Estimates from a network trained on simulations (not first-principles results):

ML-HSE gives the (012) surface of GdLaSe3 [Pnma, no. 62] (from the bulk band edges) an ionization potential of 5.4 eV.
ML-r²SCAN gives Nb5Pt [Cmmm, no. 65] a plasma frequency of 4.9 eV.